# Properties predicted by machine learning for possibly hypothetical materials

With ML-r2SCAN+U+rVV10, we obtain for TlScO$_3$ in No. 62 a ⟨m$_h$*⟩ of 2.29 m₀.
Calculations on Ge$_3$P$_4$ in No. 220 with ML-r2SCAN+rVV10 yield a hole mass of 0.42 m₀.
With ML-r2SCAN meta-GGA, we obtain for Ba$_3$Sc$_2$UO$_9$ in No. 164 a hole mass of 1.93 m₀.
With ML-r2SCAN+rVV10, we obtain for triclinic FrSr₂FeSnSb₂Pb in P1, triclinic a hole mass of 1.41 m₀.
Calculations on C$_8$H$_7$BrO$_2$Ru in No. 2 with ML-r2SCAN meta-GGA yield a hole mass of 16.0 m₀.
With ML-r2SCAN+U, we obtain for Ba$_2$CdPuO$_6$ in No. 14 a hole mass of 5.5 m₀.
With ML-r2SCAN+rVV10, we obtain for La$_3$BiSe$_3$ in No. 198 a hole mass of 0.71 m₀.
With ML-r2SCAN meta-GGA, we obtain for MgCd$_2$ZnO$_4$ in No. 74 a hole mass of 1.09 m₀.
With ML-r2SCAN+rVV10, we obtain for Na2Sr2Ca3BiSbO5 in I4mm a hole mass of 0.37 m₀.
With ML-r2SCAN+rVV10, we obtain for Tl$_2$PrBr$_5$ in No. 62 a hole mass of 1.40 m₀.
Calculations on MnVCrF$_9$ in No. 5 with ML-r2SCAN+U yield a hole mass of 10.9 m₀.
Calculations on Ga$_3$Fe$_{10}$C$_2$O$_{23}$ in No. 36 with ML-r2SCAN+U yield a hole mass of 11.9 m₀.
With ML-r2SCAN meta-GGA, we obtain for Au$_2$MgPt$_2$O$_8$ in No. 38 a hole mass of 2.44 m₀.
Calculations on Mn2ScCr3Se8 in Pmma with ML-r2SCAN meta-GGA yield a hole mass of 1.13 m₀.
With ML-r2SCAN+rVV10, we obtain for SbS$_2$ in No. 2 a hole mass of 0.67 m₀.
Calculations on Sr$_2$Zn$_{21}$Ge$_3$F$_{52}$ in No. 15 with ML-r2SCAN meta-GGA yield a hole mass of 10.0 m₀.
Calculations on Ba$_3$Sr$_3$Hf$_5$NiO$_{18}$ in No. 15 with ML-r2SCAN meta-GGA yield a hole mass of 2.70 m₀.
Calculations on LaI$_2$ in No. 14 with ML-r2SCAN+rVV10 yield a hole mass of 2.62 m₀.
Calculations on BaCaCdAsP in No. 36 with ML-r2SCAN+rVV10 yield a hole mass of 0.48 m₀.
With ML-r2SCAN+rVV10, we obtain for CdICl in No. 65 a hole mass of 1.15 m₀.
Calculations on MgAu2S2 in I41/amd with ML-r2SCAN+rVV10 yield a hole mass of 0.62 m₀.
Calculations on La$_3$PuSiWO$_{11}$ in No. 8 with ML-r2SCAN+U yield a hole mass of 29.6 m₀.
Calculations on Nd2Te3O12 in C2/c with ML-r2SCAN meta-GGA yield a hole mass of 6.5 m₀.
With ML-r2SCAN+rVV10, we obtain for Ba(NH$_3$)$_2$Br$_2$ in No. 166 a hole mass of 1.93 m₀.
With ML-r2SCAN meta-GGA, we obtain for Ba$_7$BrClF$_{12}$ in No. 70 a hole mass of 6.2 m₀.
Calculations on CoGeO$_2$ in No. 186 with ML-r2SCAN meta-GGA yield a hole mass of 1.71 m₀.
With ML-r2SCAN meta-GGA, we obtain for GaAuSe$_2$S$_2$ in No. 11 a hole mass of 0.69 m₀.
With ML-r2SCAN+rVV10, we obtain for BaNaO$_3$ in No. 19 a hole mass of 7.9 m₀.
With ML-r2SCAN meta-GGA, we obtain for LiCa$_2$Co$_2$N$_3$ in No. 15 a hole mass of 1.87 m₀.
With ML-HSE06 with spin-orbit coupling where it matters, averaged at 300 K, over all directions, we obtain for LiCuIn2S4 in I-4 an average effective mass of holes with the HSE06 hybrid functional of 1.41 m₀.
Calculations on Ag2Cr2TiSe6 in P-31m with ML-r2SCAN meta-GGA yield a hole mass of 0.43 m₀.
With ML-r2SCAN meta-GGA, we obtain for Rb$_2$U$_3$O$_8$(BrO$_3$)$_4$ in No. 2 a hole mass of 18.1 m₀.